Q: What does ML-r2SCAN on a learned potential's paths give for Sr vacancy migration in monoclinic SrTbO3 in No. 14 (ion charge: 2, path: the easiest)?
A: The diffusion barrier is 1.85 eV.

Q: What does ML-r2SCAN meta-GGA give for a dilute In solute in Ru in Fm-3m?
A: The enthalpy of dissolution of the solute from its elemental form is 0.81 eV.